Q: What does ML-r²SCAN give for GaNi9Ti2 (#123)?
A: The reflectance (450 nm) is 62 %.

Task: estimate the ML-r²SCAN result for ZrTi2NbSb2Rh2 (#3).
Answer: reflectance (450 nm) 51 %

Task: estimate the ML-r²SCAN result for Sn2Cr14Mn7Sc7Zr (#216).
Answer: reflectance (450 nm) 46 %

Task: estimate the ML-r²SCAN result for AlAg4Sc2Bi (#166).
Answer: reflectance (450 nm) 49 %

Q: What does ML-r²SCAN give for ReMoGe3As (#8)?
A: The reflectance (450 nm) is 50 %.

Task: estimate the ML-r²SCAN result for La6Si2Ge2Se4O3 (C2/m).
Answer: reflectance (450 nm) 32 %

Task: estimate the ML-r²SCAN result for La2Mg4PtAu (Amm2).
Answer: reflectance (450 nm) 60 %

Task: estimate the ML-r²SCAN result for Pd2SnSc7Sr7 (#44).
Answer: reflectance (450 nm) 46 %

Q: What does ML-r²SCAN give for TaTiAlN4 (#51)?
A: The reflectance (450 nm) is 32 %.

Q: What does ML-r²SCAN give for Zn4Al2Nb3 (#12)?
A: The reflectance (450 nm) is 47 %.

Q: What does ML-r²SCAN give for Au2SbTe (#187)?
A: The reflectance (450 nm) is 66 %.

Task: estimate the ML-r²SCAN result for Pt3CuSr2 (#2).
Answer: reflectance (450 nm) 50 %

Task: estimate the ML-r²SCAN result for TiCoPtAl (F-43m).
Answer: reflectance (450 nm) 52 %

Task: estimate the ML-r2SCAN+rVV10 result for CaSAs (#129).
Answer: reflectance (450 nm) 38 %

Q: What does ML-r²SCAN give for Zn2TiTaTb2 (#44)?
A: The reflectance (450 nm) is 54 %.

Q: What does ML-r2SCAN+rVV10 give for InMg3Pt (#189)?
A: The reflectance (450 nm) is 68 %.

Q: What does ML-r²SCAN give for Te2IrZn6 (#12)?
A: The reflectance (450 nm) is 45 %.

Q: What does ML-r²SCAN give for AlRh4La2C4 (#139)?
A: The reflectance (450 nm) is 45 %.

Q: What does ML-r²SCAN give for Eu3LaSb4 (P4/mmm)?
A: The reflectance (450 nm) is 34 %.

Task: estimate the ML-r²SCAN result for FeMnCrGe2 (#216).
Answer: reflectance (450 nm) 46 %

Task: estimate the ML-r²SCAN result for Ga5In2Y (#71).
Answer: reflectance (450 nm) 77 %

Q: What does ML-r²SCAN give for CuSc2N (#11)?
A: The reflectance (450 nm) is 37 %.

Q: What does ML-r²SCAN give for CuPd2Mn (#123)?
A: The reflectance (450 nm) is 59 %.

Q: What does ML-r²SCAN give for MgPd4 (I4/m)?
A: The reflectance (450 nm) is 60 %.

Q: What does ML-r2SCAN+rVV10 give for SnZrNiTe3 (#63)?
A: The reflectance (450 nm) is 46 %.

Q: What does ML-r²SCAN give for RhGaScGe (#216)?
A: The reflectance (450 nm) is 47 %.

Task: estimate the ML-r²SCAN result for LaRh4As6 (I-42m).
Answer: reflectance (450 nm) 51 %

Q: What does ML-r²SCAN give for Ir6Zr5Sm (#12)?
A: The reflectance (450 nm) is 48 %.

Task: estimate the ML-r²SCAN result for Sc5Zr6In (Immm).
Answer: reflectance (450 nm) 51 %

Q: What does ML-r²SCAN give for Pt2Pd3Ir3Zn2La2 (#166)?
A: The reflectance (450 nm) is 55 %.

Task: estimate the ML-r²SCAN result for La2Nb2Zn2CuNi5 (P6/mmm).
Answer: reflectance (450 nm) 57 %

Q: What does ML-r²SCAN give for Pt2PdY (#123)?
A: The reflectance (450 nm) is 59 %.